Ca2ZrMn3B3Pt11 (C2/m); ML-r²SCAN; enthalpy of formation: -0.8 eV atom⁻¹
amorphous silicon magnesium oxynitride (Mg/(Si+Mg) = 0.31, N/(N+O) = 0.65); ML-r²SCAN (remark: a learned potential made the glass); zero-frequency dielectric constant: 9
a-Ge0.47Nb0.3Ti0.23O2.15; ML-r2SCAN with HSE06's shift (remark: a learned potential made the glass; this method failed a lab check); predicted Tauc band gap: 4.5 eV
Zr0.51Mg0.49 amorphous alloy; ML-r²SCAN (remark: a learned potential made the glass); volumetric mass density: 4.2 g/cc
a-Ge0.25As0.12Se0.63; ML-r2SCAN+D3 (remark: a learned potential made the glass); formation energy E_f: -0.1 eV atom⁻¹
Os-doped Ta at 600 K; ML-r²SCAN; Gibbs free energy of grain boundary segregation: -0.4 eV
film of Pt2B(10-10) on KAs(010); ML-r2SCAN+rVV10 (remark: this method failed a lab check); separation work: 1.3 J m-2
amorphous Sb50Sc35Ti15 oxide; ML-r²SCAN (remark: a learned potential made the glass); predicted band gap Eg including band-tail states: 3.0 eV
Au (Fm-3m), dilute Si impurity; ML-r²SCAN; heat of solution ΔH_sol from the pure element: 1.0 eV
SiO(SO4) (C2/c); ML-r²SCAN; static relative permittivity: 7
a-Hf0.67Zr0.25Si0.08O2; ML-r2SCAN with HSE06's shift (remark: a learned potential made the glass; this method failed a lab check); predicted Tauc band gap: 5.4 eV
CaAl2Se4 (P-3m1); ML-r2SCAN+rVV10; hole effective mass mh*: 1.6 mₑ
Sc6FeS2 (P-62m); ML-r²SCAN; r2SCAN plasma frequency: 1.8 eV
CuCdGeO4 (P4_122), (110) surface, from the bulk band edges; ML-HSE06; E_vac − E_VBM: 6.7 eV
NaSrPS4 (P21/m); ML-r2SCAN+rVV10; effective mass of electrons: 0.8 mₑ
CuPd(110) on HfSi(210) (FeB structure); ML-r2SCAN+rVV10 (remark: this method failed a lab check); ideal work of separation (W_sep): 3.7 J m-2
C5H3NOS (P2_1/c), calculated at 300 K; ML-r²SCAN; monoisotopic lattice thermal conductivity: 1.7 W/m-K
amorphous Al61Mg20P19 oxynitride with 69% N; ML-r2SCAN with HSE06's shift (remark: a learned potential made the glass; this method failed a lab check); predicted Tauc band gap: 4.2 eV
tin(100)/rutile-structured osmium dioxide (110); ML-r2SCAN+rVV10 (remark: this method failed a lab check); ideal work of separation (W_sep): 1.8 J m-2
Zn4BeSe5 (I-4), (210) surface; ML-r2SCAN+rVV10; E_vac − E_VBM: 6.0 eV
ZnBeAlPN4 (Pna2_1), (Be_P + P_Be) defect complex, charge: 0; ML-r²SCAN; close anti-site pair energy: 2.1 eV
Al0.0625Ga0.9375As/Al0.625Ga0.375As0.1875P0.8125 on a (110) GaAs substrate; ML-HSE06+SOC (remark: this method failed a lab check); valence band discontinuity ΔEv (positive if higher in Al0.0625Ga0.9375As): 0.6 eV
Zr2Ti5Au5N3 (Cm), (22-1) surface; ML-r²SCAN; work function φ: 4.0 eV
Sc6Cu2O (P2_1/c), (10-1) surface; ML-r2SCAN+rVV10; specific surface energy: 1.7 J m-2
interface between Re3Mo and zirconia, with 7 interfacial O atoms per nm²; ML-r²SCAN (remark: a learned potential made the glass); work per unit area to separate the interface without relaxation: 2.7 J m-2
YIr2 on AlN(10-10); ML-r2SCAN with HSE06 band edges (remark: this method failed a lab check); electron injection barrier: 3.1 eV
AsTe3Se4 (Pm-3n), (211) surface; ML-RPBE; DFT-RPBE adsorption energy E_ads of N: 1.8 eV
AgMn(ZnO4)2 (P-1), (10-2) surface, from the bulk band edges; ML-HSE06; E_vac − E_VBM: 7.4 eV
Ir5Zn (P2_1); ML-r²SCAN; bulk modulus B: 313 GPa
KTa0.25Sb0.75O3/Sr0.5Pb0.5Hf0.75Ti0.25O3 on a (001) Sr0.5Pb0.5Hf0.75Ti0.25O3 substrate; an ML model of a dielectric-dependent hybrid+SOC (remark: this method failed a lab check); conduction band discontinuity ΔEc (positive if higher in Sr0.5Pb0.5Hf0.75Ti0.25O3): 2.2 eV
film of iridium oxide (110) on Cu2CdSiTe4(001); ML-r2SCAN+rVV10 (remark: this method failed a lab check); separation work: 1.2 J m-2
Cs2NaLuAs2 (Ibam); ML-r2SCAN+rVV10; modulus of rigidity: 12 GPa